ML estimates for real and hypothetical materials (not calculations):

| compound | symmetry | system | functional | remark | result |
|---|---|---|---|---|---|
| BaNdGaO4 | P2_12_12_1, no. 19 | K substituting for Ba (K_Ba), growth conditions most conducive to defect formation | ML-r2SCAN with HSE06 band edges | further charges may be stable | formation energy with the Fermi level at midgap -0.45 eV |
| ZnBi2TeSe3 | P1, no. 1 | Bi on the Zn site (Bi_Zn), growth conditions most conducive to defect formation | ML-r2SCAN+rVV10 with HSE06 band edges | further charges may be stable | formation energy with the Fermi level at midgap 0.49 eV |
| AgZn2AlTe4 | I-42m | interstitial H, in the growth that favours it most | ML-r2SCAN+rVV10 with HSE06 band edges | further charges may be stable | formation energy with the Fermi level at midgap 1.85 eV |
| CsNbO2F2 | Amm2 | Cs on Nb's site, in the growth that favours it most | ML-r2SCAN with HSE06 band edges | further charges may be stable | formation energy with the Fermi level at midgap 4.61 eV |
| Sr3Y2PdWO10 | C222_1, no. 20 | O vacancy defect (Vac_O), growth conditions most conducive to defect formation | ML-r2SCAN with HSE06 band edges | further charges may be stable | formation energy with the Fermi level at midgap 2.36 eV |
| AgMg2AlTe4 | I-42m | As on Te's site | an ML model of the study of a defect (r2SCAN+rVV10, against HSE06's band edges, with one trapped carrier's self-interaction removed) | further charges may be stable | defect formation energy (DFE) with EF at the center of the band gap, under defect-favoring growth conditions 0.85 eV |
| ordered Hf0.25Zr0.75O2 | P-42m, no. 111 | H in an interstitial position (H_i) | an ML model of the study of a defect (r2SCAN, against HSE06's band edges) | further charges may be stable | defect formation energy (DFE) with EF at the center of the band gap, under defect-favoring growth conditions 1.10 eV |
| Ca3Ga4O9 | Cmm2, no. 35 | P in an interstitial position (P_i) | an ML model of the study of a defect (r2SCAN, against HSE06's band edges) | further charges may be stable | defect formation energy (DFE) with EF at the center of the band gap, under defect-favoring growth conditions 1.50 eV |
| cubic Zn2Ti3O8 | - | Cu in an interstitial position (Cu_i), growth conditions most conducive to defect formation | ML-r2SCAN with HSE06 band edges | further charges may be stable | formation energy with the Fermi level at midgap 0.00 eV |
| olivine MnPO4 | - | La substituting for Mn (La_Mn), growth conditions most conducive to defect formation | ML-r2SCAN with HSE06 band edges | further charges may be stable | formation energy with the Fermi level at midgap 3.15 eV |
| Sn3Br4F8 | P21/c | interstitial O | an ML model of the study of a defect (r2SCAN, against HSE06's band edges) | further charges may be stable | defect formation energy (DFE) with EF at the center of the band gap, under defect-favoring growth conditions 2.34 eV |
| SrSnO3 | P-1, no. 2 | F substituting for O (F_O), growth conditions most conducive to defect formation | ML-r2SCAN with HSE06 band edges | further charges may be stable | formation energy with the Fermi level at midgap -0.19 eV |
| NaHfO2F | P2_1/m, no. 11 | O vacancy defect (Vac_O), growth conditions most conducive to defect formation | ML-r2SCAN with HSE06 band edges | further charges may be stable | formation energy with the Fermi level at midgap -0.49 eV |
| GaAsO4 | P3121 | interstitial O, in the growth that favours it most | ML-r2SCAN with HSE06 band edges | further charges may be stable | formation energy with the Fermi level at midgap 3.20 eV |
| In2GaAlP4 | I-4, no. 82 | B substituting for P (B_P) | an ML model of the study of a defect (r2SCAN+rVV10, against HSE06's band edges) | further charges may be stable | defect formation energy (DFE) with EF at the center of the band gap, under defect-favoring growth conditions 2.58 eV |
| Cu3NbSe2S2 | Cmm2, no. 35 | H in an interstitial position (H_i), growth conditions most conducive to defect formation | ML-r2SCAN with HSE06 band edges | further charges may be stable | formation energy with the Fermi level at midgap 2.11 eV |
| Zr3SiO8 | I-42m, no. 121 | Al substituting for Zr (Al_Zr), growth conditions most conducive to defect formation | ML-r2SCAN with HSE06 band edges | further charges may be stable | formation energy with the Fermi level at midgap 0.21 eV |
| CsSnBi | Cmc2_1, no. 36 | O substituting for Bi (O_Bi), growth conditions most conducive to defect formation | ML-r2SCAN+rVV10 with HSE06 band edges | further charges may be stable | formation energy with the Fermi level at midgap 1.72 eV |
| monoclinic YAl$_{3}$N$_{4}$ | No. 8 | Mn at the Y position, at the chemical potential limit most favorable to the defect | ML-r2SCAN with HSE06 band edges | further charges may be stable | formation energy with the Fermi level at midgap -1.17 eV |
| Ag2CdSnO3S | Cm | interstitial Ag | an ML model of the study of a defect (r2SCAN+rVV10, against HSE06's band edges) | further charges may be stable | defect formation energy (DFE) with EF at the center of the band gap, under defect-favoring growth conditions 0.36 eV |
| Y2Si2O7 | P2_1/m, no. 11 | Cl substituting for O (Cl_O), growth conditions most conducive to defect formation | ML-r2SCAN with HSE06 band edges | further charges may be stable | formation energy with the Fermi level at midgap 1.44 eV |
| Mg3IrO6 | P2_1/c, no. 14 | Co substituting for Mg (Co_Mg) | an ML model of the study of a defect (r2SCAN, against HSE06's band edges) | further charges may be stable | defect formation energy (DFE) with EF at the center of the band gap, under defect-favoring growth conditions 0.23 eV |
| ordered ZnTe0.25Se0.75 | R3m, no. 160 | Ge substituting for Zn (Ge_Zn), growth conditions most conducive to defect formation | ML-r2SCAN+rVV10 with HSE06 band edges | further charges may be stable | formation energy with the Fermi level at midgap 1.25 eV |
| La3Cu3Bi4 | I-43d, no. 220 | La on the Cu site (La_Cu), growth conditions most conducive to defect formation | ML-r2SCAN+rVV10 with HSE06 band edges | further charges may be stable | formation energy with the Fermi level at midgap 5.10 eV |
| BeZnTe2 | I-42d | Ho on Zn's site, in the growth that favours it most | ML-r2SCAN+rVV10 with HSE06 band edges | further charges may be stable | formation energy with the Fermi level at midgap 2.35 eV |
| Mg2Ni3O8 | C2/m | Mn on Ni's site | an ML model of the study of a defect (r2SCAN, against HSE06's band edges) | further charges may be stable | defect formation energy (DFE) with EF at the center of the band gap, under defect-favoring growth conditions -0.06 eV |
| Ba2YSbO6 | Fm-3m, no. 225 | H in an interstitial position (H_i) | an ML model of the study of a defect (r2SCAN, against HSE06's band edges) | further charges may be stable | defect formation energy (DFE) with EF at the center of the band gap, under defect-favoring growth conditions 1.50 eV |
| LuBeAsTe | P3m1 | As vacancy, in the growth that favours it most | ML-r2SCAN with HSE06 band edges | further charges may be stable | formation energy with the Fermi level at midgap 1.98 eV |
| Cs2NdHgSbTe3S3 | Imm2, no. 44 | Hg vacancy defect (Vac_Hg), growth conditions most conducive to defect formation | ML-r2SCAN+rVV10 with HSE06 band edges | further charges may be stable | formation energy with the Fermi level at midgap 1.03 eV |
| LiPbGa5O9 | P21/c | Li on Pb's site, in the growth that favours it most | ML-r2SCAN with HSE06 band edges | further charges may be stable | formation energy with the Fermi level at midgap 0.86 eV |
| BaMoO3(SeO3) | P2_1/c, no. 14 | K substituting for Ba (K_Ba), growth conditions most conducive to defect formation | ML-r2SCAN with HSE06 band edges | further charges may be stable | formation energy with the Fermi level at midgap 0.47 eV |
| ZnBe2Te3 | P3_1, no. 144 | O substituting for Te (O_Te) | an ML model of the study of a defect (r2SCAN, against HSE06's band edges) | further charges may be stable | defect formation energy (DFE) with EF at the center of the band gap, under defect-favoring growth conditions 2.77 eV |